These calculated values have been blurred a little, so none is exact

SiGe, ordered as zinc blende (the real alloy is random), Cu in interstitial configuration, q = 0, unpaired electrons: 1
functional: approximate r2SCAN
remark: At the lowest form or the saddle a carrier is only weakly bound, and spreads over much of the supercell; The lowest form's or the saddle's largest moves, in the smaller cell and then in HSE06, add up to over 0.8 Å, so HSE06's value is less sure
migration energy (in all three dimensions): 0.54 eV

bulk 2H-WSe2, N_Se substitution next to a Ta_W substitution
functional: approximate HSE06
fixed-charge binding energy (q = 0): 0.76 eV

W [Im-3m], vacancy-mediated rhenium diffusion, bcc, on W's site, paired with a vacancy of W
functional: approximate r2SCAN
remark: The final single points moved r2SCAN's barrier by +0.27 eV, so it depends on the k-points, or on which electronic state a run finds
migration enthalpy (in all three dimensions): 1.73 eV

theta-Al2O3 [C2/m], Mg on Al's site next to Si on Al's site
functional: approximate HSE06
charge-conserving binding energy for Mg_Al(0) + Si_Al(+1) → Mg_Al–Si_Al(+1): 0.47 eV

zinc-blende ZnSe, Zn monovacancy paired with a vacant Se site at nearest-neighbour distance
functional: approximate HSE06
binding energy (positive if they attract) (between neutral defects): 3.4 eV

silicon, V_Si-V_Si pair
functional: approximate HSE06
binding energy (attraction positive) for v_Si(0) + v_Si(+1) → v_Si–v_Si(+1): 2.47 eV

zircon (ZrSiO4), La_Zr-La_Zr complex
functional: approximate HSE06
energy lowering upon pairing, La_Zr(-1) + La_Zr(-1) → La_Zr–La_Zr(-2): -0.47 eV

monoclinic ZrO2, N at a site normally held by O directly beside substitutional Sc on the Zr site
functional: approximate HSE06
complex binding energy, N_O(-1) + Sc_Zr(-1) → N_O–Sc_Zr(-2): -0.24 eV

wurtzite GaN, nearest-neighbour pair of the Ga vacancy and Ca at a site normally held by Ga
functional: approximate HSE06
remark: the host may rearrange around Ca_Ga–v_Ga(0); Ca_Ga–v_Ga can rearrange into a lower defect
binding energy (positive if they attract) (Ca_Ga(-1) + v_Ga(+1) → Ca_Ga–v_Ga(0)): 1.74 eV

4H-SiC, nearest-neighbor pair of Be replacing a Si atom and Al in place of one Si atom
functional: approximate HSE06
energy released by the reaction Al_Si(-1) + Be_Si(-1) → Al_Si–Be_Si(-2): 0.21 eV

w-AlN, single Ca atom replacing Al and substitutional C on the N site on neighbouring sites
functional: approximate HSE06
energy gain upon C_N(0) + Ca_Al(-1) → C_N–Ca_Al(-1): 1.01 eV

hafnon, HfSiO4, nitrogen in place of one oxygen atom next to titanium in place of one hafnium atom
functional: approximate HSE06
remark: N_O–Ti_Hf(+5) may not be converged; the host may rearrange around N_O–Ti_Hf(+5); N_O(+5) may not be converged; the host may rearrange around N_O(+5)
Fermi-level-dependent binding energy at the valence band's top: 0.61 eV